calcium borohydride borate (space group Cmc2_1, No. 36), Ca_i migration, ion charge: 2, path: the easiest
functional: ML-HSE06 on a learned potential's paths
E_mig: 1.98 eV

MgP2 (space group C2/c, No. 15), Mg_i migration, ion charge: 2, path: the easiest
functional: ML-HSE06 on a learned potential's paths
E_mig: 0.46 eV

ZnAl2TeSe3 (space group P2_1/c, No. 14), Te vacancy defect, at the chemical potential limit most favorable to the defect
functional: ML-r²SCAN+rVV10 with HSE06 band edges
remark: further charges may be stable
defect formation energy at mid-gap: 2.27 eV

Cr2NiRh (space group P4/mmm, No. 123), Rh_i migration, path: the easiest
functional: ML-r²SCAN on a learned potential's paths
E_mig: 0.64 eV